Surrogate-model predictions

{"formula": "GaN", "sg": "P63mc", "case": "+1 state of Ru(i), wurtzite", "xc": "surrogate HSE06", "migration barrier [eV]": 1.36}
{"formula": "α-Al2O3", "case": "nearest-neighbour pair of one Ag atom in place of a host Al atom and Ga on the Al sublattice", "xc": "estimated HSE06", "defect-pair binding energy for Ag_Al(-2) + Ga_Al(0) → Ag_Al–Ga_Al(-2) [eV]": 0.05}
{"formula": "4H-SiC", "case": "Te atom occupying a Si site beside P substituting for Si", "xc": "ML-estimated HSE06", "remark": "shallow levels aren't counted", "transition level for +2/+1 relative to the VBM [eV]": 1.72}
{"formula": "HfO2", "sg": "Pca21", "case": "Pd(i) in the +2 charge state, polar orthorhombic", "xc": "estimated r2SCAN", "hopping barrier for long-range diffusion [eV]": 2.23}